Estimates, from a fitted model

Columns: ML-estimated Debye temperature [kelvin]; ML-estimated average volume per atom [Å³]
DyLi2Bi2S2O4: 268 16.4
ScPRu: 440 14.9
Nb2Ge: 424 16.8
Fe2CrGe: 477 11.8
Ni5EuGe: 302 14.1
Fm-3m Mg1.96Li0.04Ge0.8Sn0.2: 445 22
SrAg2SnO2Se2: 202 20
ZnMgLaP2: 348 22